Estimated by a model fitted to DFT

Q: What does ML-HSE06 give for S on the O site beside Ga replacing a Ge atom in quartz-type GeO2?
A: The equilibrium binding energy at the conduction band's bottom is 0.41 eV.